Properties predicted by machine learning for possibly hypothetical materials.

When Ba8Sr12Mg3Zn2F50 in I222 is calculated with ML-r2SCAN+U, the hole effective mass mp* is 18.8 mₑ.